Please note that all values here are machine-learned estimates of the indicated method's results, not actual calculations or measurements. Some random noise has been added.

This section concerns a defect pair in silicon with Ta occupying one Si site next to a single Mo atom replacing Si, whose pair stabilization energy (energy saved by combining two neutral defects into a neutral complex) in ML-HSE06 is 3.1 eV.
The predicted association energy (energy released on pairing, with all species neutral) for the 1NN complex of the C_Ge substitutional defect with substitutional Ta in germanium, using ML-HSE06, is about 1.6 eV.
The ML-HSE06 value of the complex binding energy (sum of the two neutral formation energies minus that of the neutral pair) for substitutional Pt and the Al interstitial in adjacent positions in the Ge (Fd-3m) lattice is 2.13 eV.
The ML-HSE06 data give the defect-pair binding energy for Pt on the Si sublattice in the first coordination shell of one P atom in place of a host Ge atom in SiGe (F-43m) (remark: all defects neutral) as 2.09 eV.
Property: binding energy (drop in energy from two distant neutral defects to one neutral pair); system: an interstitial N atom and one Au atom in an interstitial position on neighbouring sites in germanium; ML-HSE06 value: about 1.6 eV.
The ML-HSE06 result for the stepwise interstitial binding energy of the complex formed when an extra Mn atom between lattice sites joins a vacancy decorated with two N on adjacent substitutional sites in germanium (remark: all defects neutral) is 3.2 eV.
For Ru at an interstitial site held at a vacancy decorated with three C on adjacent substitutional sites in silicon, we find the ML-HSE06 trap binding energy (last interstitial only, all species neutral, positive if trapped) to be 2.5 eV.
The ML-HSE06 data give the total association energy (energy released when the vacancy and all dopants come together, all species neutral) for a cluster of one Zn and one Ga substituted next to a vacancy in Ge as 1.4 eV.
For the complex binding energy (sum of the two neutral formation energies minus that of the neutral pair) of a defect pair in SiGe with the Be_Si substitutional defect next to an interstitial Cr atom, ML-HSE06 yields about 2.1 eV.
